Q: What does ML-DFT (r2SCAN) give for MnPb on amorphous ZrO2 (remark: a learned potential made the glass; this method failed a lab check)?
A: The Φ$_m$,eff is 4.23 eV.

Q: What does ML-DFT (r2SCAN) give for NaPbZrVO6 (space group R3m)?
A: The predicted band gap is 2.04 eV.

Q: What does ML-DFT (r2SCAN) give for Li$_2$(H$_2$SeO$_3$)(SeO$_4$)·H$_2$O (space group Cmc2$_1$, #36)?
A: The valence-band hole effective mass is 5.3 m₀.

Q: What does an ML model of a dielectric-dependent hybrid + SOC give for La0.5Y0.5Al0.25Sc0.75O3/KTaO3 on Ba0.5Pb0.5TiO3(001) (remark: this method failed a lab check)?
A: The E$_c$(second layer) - E$_c$(first layer) is -2.75 eV.

Q: What does ML-DFT (r2SCAN) give for Th$_3$ZnSe$_2$ (space group Immm, #71)?
A: The heat of formation is -1.25 eV/atom.

Task: estimate the ML-DFT (r2SCAN) result for a neutral Ge vacancy in ZrFe6Ge6 (space group P6/mmm) (Ge-rich).
Answer: defect formation energy 1.25 eV

Q: What does ML-DFT (r2SCAN) give for K2Hf4Mo3Si3O24 (space group C2)?
A: The electronic contribution to the dielectric constant is 3.39.

Task: estimate the ML-r²SCAN+rVV10, from the Fermi surface result for MgLuPb$_2$ (space group F$\bar{4}$3m, #216).
Answer: mean intraband plasma frequency 5.81 eV